Estimated by a model fitted to DFT

Compound  Symmetry  Case  Theory  Migration barrier [eV]
aluminum(III) oxide (Al2O3)  R-3c  Co hopping between interstitial positions, corundum, neutral  ML-estimated HSE06  1.66
gold (Au)  Fm-3m  Vac_Au-mediated Na_Au diffusion, fcc  ML-r2SCAN  0.93
ZrSiO4  I41/amd  Se migration by the vacancy mechanism, zircon-type, on O's site, paired with a vacancy of O, charge 0  estimated HSE06  4.28
boron monoarsenide (BAs)  F-43m  Be hopping between interstitial positions, zinc-blende, +2 charge state  ML-estimated r2SCAN  1.01